Surrogate-model predictions

We ran ML-estimated HSE06 on the Sc_C-Ti_Si associate in 4H-silicon carbide and found that its binding energy of the complex (Sc_C⁻ + Ti_Si⁰ -> (Sc_C-Ti_Si)⁻, > 0 is attractive) is 0.67 eV. We ran estimated HSE06 on the Cd_Hf-Si_Hf associate in monoclinic hafnium oxide (P2_1/c, No. 14) (remark: shallow levels aren't counted) and found that its double acceptor level (-/2-) above Ev is 1.39 eV.